Learned estimates of DFT results for known or invented materials (not calculations)

| formula | space group | theory | effective mass of electrons [m₀] |
|---|---|---|---|
| Hf2O21Sm6Sn4 | Cmc21, #36 | ML-r2SCAN | 0.49 |
| S4SiSnSr | P21/m, #11 | ML-r²SCAN+rVV10 | 0.67 |
| Cl8Mn7O18Sb10 | P-1, #2 | ML-r²SCAN+U+rVV10 | 1.56 |
| C10H9BrTa2O3 | P-1, #2 | ML-r²SCAN+rVV10 | 8.6 |